Estimates for ideal, clean interfaces

NiAl(110)–fluorite-structured CdF$_2$(110) interface; ML-r2SCAN+rVV10 (remark: this method failed a lab check: a work of adhesion's change between two substrates); work of separation 1.4 J/m²